Calculated results with some random noise added

| Compound | Space group | Case | Method | Remark | Result |
|---|---|---|---|---|---|
| 3C-silicon carbide | - | Mo diffusing interstitially, q=+1, unpaired electrons: 1 | approximate DFT-r2SCAN | - | migration barrier (in all three dimensions) 2 eV |
| zinc-blende CdTe | F-43m | As on Te's site next to As on Te's site | approximate DFT-HSE06 | the host may rearrange around As_Te–As_Te(0) | binding energy (positive if they attract) (between neutral defects) 0.25 eV |
| zinc blende boron nitride | - | Ag diffusing interstitially, q=+1 | approximate DFT-r2SCAN | - | migration barrier (in all three dimensions) 1.86 eV |
| ZnS | F-43m | Co migration by the interstitial mechanism, zinc-blende, charge +1, unpaired electrons: 2 | approximate DFT-r2SCAN | - | migration barrier (in all three dimensions) 0.38 eV |
| Al2O3 | C2/m | Si migration by the interstitial mechanism, θ-phase, charge 0 | approximate DFT-r2SCAN | - | migration barrier (along [0 1 0]) 0.63 eV |
| monoclinic HfO2 | P21/c | S on O's site next to Y on Hf's site | approximate DFT-HSE06 | a level of S_O–Y_Hf may be missing | transition level below conduction band (+1/-1) 3.1 eV |
| rhombohedral LaAlO3 | R-3c | Si on Al's site next to a vacancy of La | approximate DFT-HSE06 | the host may rearrange around Si_Al–v_La(+2); a lower state of Si_Al–v_La(+2) may be missing | binding energy (positive if they attract) (Fermi level at the valence band's top) 0.01 eV |
| CaF2 | Fm-3m | Y on Ca's site next to Y on Ca's site | approximate DFT-HSE06 | the host may rearrange around Y_Ca–Y_Ca(-1); the host may rearrange around Y_Ca–Y_Ca(-2) | transition level above valence band (-1/-2) 9.3 eV |
| alpha-quartz germanium dioxide | - | H interstitial neighboring a Si-on-Ge substitution (H_i–Si_Ge) | approximate DFT-HSE06 | - | binding energy (positive if they attract) (Fermi level at the host's own trapped hole's level) -0.11 eV |
| carbon (C) | Fd-3m | C vacancy (V_C) | approximate DFT-HSE06 | - | transition level above valence band (+1/0) 0.45 eV |
| cubic scandium oxide | Ia-3 | N-on-O substitution neighboring an Al-on-Sc substitution (N_O–Al_Sc) | approximate DFT-HSE06 | the host may rearrange around Al_Sc–N_O(+3) | transition level above valence band (+3/+2) 1.43 eV |
| anatase titanium dioxide | - | Cu diffusing interstitially, q=+1 | approximate DFT-HSE06 | - | migration barrier (in all three dimensions) 0.8 eV |